Predictions of a model fitted to DFT for known or invented materials (not simulated directly):

According to ML-r2SCAN, monoclinic Ba₂La₂ZnIn₇Sb₈ in Pm has an ωp,max of 2.68 eV.
According to ML-r2SCAN, triclinic Ho₁₂GeBi₄S₁₀ in P1 has an ωp,max of 3.35 eV.
According to ML-r2SCAN, tetragonal ScAuIrSi₂ in I4̄m2 has an ωp,max of 4.85 eV.
At the ML-r2SCAN level, orthorhombic Ti₁₂Ni₁₈Pd₂₅Pt₃Au₂ in Immm shows an ωp,max of 3.11 eV.
According to ML-r2SCAN, tetragonal La₂Pd₃Si₄Al in P4̄m2 has an ωp,max of 4.95 eV.
According to ML-r2SCAN+U, orthorhombic AgMnO₃ in Cmmm has an ωp,max of 2.23 eV.
At the ML-r2SCAN level, TiMnNi6Te4N4 in C2/m shows an ωp,max of 2.68 eV.
According to ML-r2SCAN, La2In3PdSn2 in P3m1 has an ωp,max of 3.42 eV.
At the ML-r2SCAN level, tetragonal HfCuGe₂ in P4/nmm shows an ωp,max of 5.15 eV.
According to ML-r2SCAN, Sr3TbDyAl2Sn3 in Amm2 has an ωp,max of 2.85 eV.
According to ML-r2SCAN, triclinic Np₃Ni₁₀Ir₄ in P1̄ has an ωp,max of 2.33 eV.
At the ML-r2SCAN level, hexagonal Hf₃Ti₃Ge₂B in P6̄2m shows an ωp,max of 3.88 eV.
According to ML-r2SCAN, monoclinic LaY₂Zr₂V₂In₂Ga₄ in C2/m has an ωp,max of 2.21 eV.
At the ML-r2SCAN+rVV10 level, rhombohedral Sb₁₆Ge₃ in R3̄m shows an ωp,max of 3.10 eV.
At the ML-r2SCAN level, monoclinic Hf₃Si₂Ni₂P₂ in C2/m shows an ωp,max of 3.08 eV.
According to ML-r2SCAN, Ge8Y2B in Immm has an ωp,max of 5.73 eV.
At the ML-r2SCAN level, hexagonal NdIr₃Ni₂ in P6/mmm shows an ωp,max of 4.72 eV.
According to ML-r2SCAN, tetragonal La₂IrAu₃Ge₄ in P4̄m2 has an ωp,max of 4.56 eV.
According to ML-r2SCAN, tetragonal RhIrSn₄ in I4₁/amd has an ωp,max of 5.66 eV.
According to ML-r2SCAN, rhombohedral Pd₃In₂P₂ in R3̄m has an ωp,max of 4.29 eV.
At the ML-r2SCAN level, tetragonal AuGa₁₄Pd in P4/mmm shows an ωp,max of 7.92 eV.
At the ML-r2SCAN level, SrNb8SiSO in I422 shows an ωp,max of 3.20 eV.
According to ML-r2SCAN, Yb2RhAu in P4/mmm has an ωp,max of 4.25 eV.
At the ML-r2SCAN level, hexagonal V₉Ag₁₈As₅P₁₀ in P6₃mc shows an ωp,max of 1.79 eV.